ML estimates:

Compound & Theory & Remark & Metal gate effective work function [eV] \\
\hline
Zr$_{3}$Pt–a-ZrO$_{2}$ interface & ML-r2SCAN & a learned potential made the glass; this method failed a lab check & 3.68 \\
crystalline PdZn on amorphous SiO2 & ML-r2SCAN & a learned potential made the glass; this method failed a lab check & 4.40 \\
crystalline IrTa–a-Al$_{2}$O$_{3}$ interface & ML-r2SCAN & a learned potential made the glass; this method failed a lab check & 4.39 \\
Mo$_{3}$Lu–a-ZrO$_{2}$ interface & ML-r2SCAN & a learned potential made the glass; this method failed a lab check & 3.69 \\